{"compound": "BaPb5S6", "space_group": "C2/m", "method": "ML-HSE06", "predicted band gap [eV]": 1.57}